formula  symmetry  method  result
Ca3Fe8NiAs4O24  P2_1/c, #14  ML-r2SCAN+U and HSE06  ion-clamped dielectric constant 3.82
ordered LiSe0.75S0.25  P6_3mc, #186  ML-HSE06  ion-clamped dielectric constant 4.54
NiPtRh2O6  P2_12_12_1, #19  ML-HSE06  ion-clamped dielectric constant 8.01
Ca2Zn(CO3)3  C2, #5  ML-r2SCAN  electronic dielectric permittivity ε_el (r2SCAN meta-GGA) 2.78
CsTlGa8SeO13  P-3m1, #164  ML-r2SCAN  ion-clamped dielectric constant 3.80
Ba2Sr2AsSbH2  P2_1/m, #11  ML-r2SCAN  electronic dielectric permittivity ε_el (r2SCAN meta-GGA) 7.19
Rb3Sc2US6  P2_1, #4  ML-r2SCAN and r2SCAN+rVV10  ion-clamped dielectric constant 6.46
MgNb2O6  Pbcn, #60  ML-r2SCAN  ion-clamped dielectric constant 4.55
CaZrSb2O8  Immm, #71  ML-r2SCAN  electronic dielectric permittivity ε_el (r2SCAN meta-GGA) 4.03
NiAu2F8  P2_1/c, #14  ML-r2SCAN+U and HSE06  ion-clamped dielectric constant 2.69
CsMnN3  P-1, #2  ML-HSE06  ion-clamped dielectric constant 5.71
ordered Hf0.5Zr0.5Sn6S4O4  R-3, #148  ML-r2SCAN and PBEsol+U  ion-clamped dielectric constant 9.1
Zr3N4  R-3m, #166  ML-r2SCAN  ion-clamped dielectric constant 9.6
TiNb3O6  R-3  ML-r2SCAN  electronic dielectric permittivity ε_el (r2SCAN meta-GGA) 9.4
ZnThN2  P3m1, #156  ML-r2SCAN  ion-clamped dielectric constant 7.37
Zr4SnTa2O14  C2/c, #15  ML-r2SCAN  ion-clamped dielectric constant 5.23
Bi2ZnMnO6  R3, #146  ML-r2SCAN+U and HSE06  ion-clamped dielectric constant 6.60
Li2CaTa2O7  P-1, #2  ML-HSE06, on the structure from r2SCAN  electronic contribution to the relative permittivity at the HSE06 level 3.78
ScMoN3  P2_1/m, #11  ML-r2SCAN  ion-clamped dielectric constant 8.2
CsAgS  Pnma, #62  ML-HSE06  ion-clamped dielectric constant 3.65
MgGa2GeN4  I-42m, #121  ML-r2SCAN  ion-clamped dielectric constant 5.13
Hg2GeS4  I-4  ML-r2SCAN  electronic dielectric permittivity ε_el (r2SCAN meta-GGA) 7.25
LiTeOF5  P1  ML-r2SCAN  ion-clamped dielectric constant 2.10
KBF4  Cmcm, #63  ML-r2SCAN  ion-clamped dielectric constant 1.86
Sr2CdAsN  P21/m  ML-HSE06  ion-clamped dielectric constant 7.70
Zr4Al6Ge2O21  P-42m, #111  ML-HSE06  ion-clamped dielectric constant 3.68
VI2  P-3m1, #164  ML-r2SCAN+U+rVV10 and HSE06  ion-clamped dielectric constant 4.51
BaAgCuS2  Cmme, #67  ML-r2SCAN  electronic dielectric permittivity ε_el (r2SCAN meta-GGA) 6.58
LaOCl  R-3m, #166  ML-r2SCAN  ion-clamped dielectric constant 3.68
RaCa2(AsO4)2  R-3m, #166  ML-HSE06  ion-clamped dielectric constant 3.16
Sr2ZnAsP  Pmmn, #59  ML-r2SCAN  ion-clamped dielectric constant 8.7
BaSbSe2F  P2_1, #4  ML-r2SCAN  electronic dielectric permittivity ε_el (r2SCAN meta-GGA) 6.42